| Compound | Symmetry | Theory | Remark | Result |
|---|---|---|---|---|
| Ti₄V₂Ga₂P₄C₃ | C2/c | ML-DFT (PBEsol) | - | Young's modulus E 254 GPa |
| BaCa₂PdPt₆B₂ | R3̄m | ML-DFT (r2SCAN) | - | visible light transmittance of a 10 nm film 29 % |
| Ti2SnGe3Mo2Se12 | P-1 | ML-DFT (r2SCAN) | - | density ρ 5.4 g/cm3 |
| glassy (SiO₂)₀.₅(SrO)₀.₃₉(MgO)₀.₁₁ | - | ML-r2SCAN+rVV10 | a learned potential made the glass | average cation coordination 5.2 |
| Cs₄TiFeBi₂N₂O₁₆ | P1 | ML-r2SCAN shifted to the HSE06 gap | - | predicted absorption onset relative to the band gap 0.11 eV |
| Ca₁₄Zn₇Ga₂GeBi₁₄ | Pmm2 | ML-DFT (r2SCAN) | - | C13 24 GPa |
| Cs₂Zn₃Te₄ | Ibam | ML-r2SCAN+rVV10 | - | hole effective mass along the c axis 2.1 m_0 |
| Ta₆Zr | C2/m | ML-DFT (r2SCAN) | - | C12 144 GPa |
| Pt₆Zn₅As | Immm | ML-DFT (r2SCAN) | - | visible light transmittance of a 10 nm film 26 % |
| CaFeNiRu | Pmmm | ML-DFT (r2SCAN) | - | spin polarization of the current 22 % |
| Nb₃Al₂TlC₂ | P3m1 | ML-r2SCAN+rVV10 | - | net spin moment 0.00 μB per atom |
| SrIrAg₂ | Cmcm | ML-DFT (r2SCAN) | - | imaginary part of the interband dielectric function at 1.5 eV 19 |